A fitted model's guesses for real and hypothetical materials (not simulated directly).

[ML-r2SCAN+U] Ba2HfV2CrTeO13 (P1): electron effective mass = 10.1 m_e
[ML-r2SCAN+rVV10] UTe2I2 (P2): electron effective mass = 7.9 m_e
[ML-DFT (r2SCAN)] SrLa4Si3O13 (P-6m2): electron effective mass = 3.5 m_e
[ML-r2SCAN+rVV10] BaYGaS4 (barium yttrium gallium sulfide) (P21/m): electron effective mass = 0.62 m_e
[ML-DFT (r2SCAN)] KBaPaO4 (potassium barium protactinium oxide) (I4mm): electron effective mass = 19.4 m_e
[ML-r2SCAN+U+rVV10] RbSn2VF8 (rubidium tin vanadium fluoride) (P-1): electron effective mass = 31 m_e
[ML-DFT (r2SCAN)] Sn2Ta2O7 (tin tantalum oxide) (C2/m): electron effective mass = 1.25 m_e
[ML-r2SCAN+rVV10] Ba(SH)Br (P63mc): electron effective mass = 0.69 m_e
[ML-DFT (r2SCAN)] Ba12Al6Fe8SeO34 (P-1): electron effective mass = 8.7 m_e
[ML-DFT (r2SCAN)] Ba5In2Mg2IrO13Cl (P63/mmc): electron effective mass = 9.3 m_e
[ML-DFT (r2SCAN)] KLiY2F8 (potassium lithium yttrium fluoride) (Pmmm): electron effective mass = 0.81 m_e
[ML-DFT (r2SCAN)] TlPbSbO4 (P21/m): electron effective mass = 0.67 m_e
[ML-r2SCAN+U] CrV3O8 (chromium vanadium oxide) (P1): electron effective mass = 5.1 m_e
[ML-r2SCAN+rVV10] K2Ba2ScBiS23 (P21): electron effective mass = 3.9 m_e
[ML-r2SCAN+rVV10] EuNa2SiSe4 (I222): electron effective mass = 0.56 m_e
[ML-DFT (r2SCAN)] monocalcium aluminate (Pnma): electron effective mass = 1.00 m_e
[ML-r2SCAN+rVV10] C9H27Si3Sn (R32): electron effective mass = 1.15 m_e
[ML-DFT (r2SCAN)] Ba10La7HfAg7Se19S7 (Cmcm): electron effective mass = 1.02 m_e
[ML-r2SCAN+rVV10] RbGa3Te4 (rubidium gallium telluride) (P2/m): electron effective mass = 0.34 m_e
[ML-HSE06 with spin-orbit coupling where it matters, over all directions] Mg3Al4N6 (magnesium aluminum nitride) (P-3m1): electron effective mass = 0.31 m_e
[ML-DFT (r2SCAN)] C7H8S3 (P212121): electron effective mass = 5.1 m_e
[ML-DFT (r2SCAN)] Sr3Cu2O4 (strontium copper oxide) (C2/c): electron effective mass = 1.01 m_e
[ML-HSE06 with spin-orbit coupling where it matters, over all directions] AgCd2GaTe4 (silver cadmium gallium telluride) (C2/m): electron effective mass = 0.134 m_e
[ML-HSE06 with spin-orbit coupling where it matters, over all directions] Rb6CrPb2Se6 (rubidium chromium lead selenide) (P21): electron effective mass = 5.3 m_e